crystal; space group; theory; formation energy [eV/atom]
Hf6Ti9Sb20; P1; ML-r2SCAN+rVV10; -0.54
CsK2RbAs2O7; No. 46; ML-DFT (r2SCAN); -1.83
IrCoV2; No. 38; ML-DFT (PBEsol); -0.41
Y2NbZn5Ni8Ir; No. 69; ML-DFT (r2SCAN); -0.34
MgCuSnAs2; No. 14; ML-r2SCAN+rVV10; -0.26
Cs4KNaMg6F24; No. 166; ML-r2SCAN+U; -3.03
TaSeS2; P-1; ML-r2SCAN+rVV10; -0.90
CaAg2O4; Pbcm; ML-DFT (r2SCAN); -1.06
Zr2OsPdSb2; No. 122; ML-DFT (r2SCAN); -0.84
CsBC2F8; No. 11; ML-DFT (r2SCAN); -2.25
CsGaAlSbTe2; P2221; ML-HSE06+D3; -0.63
Co4Zn2N; No. 141; ML-DFT (r2SCAN); -0.01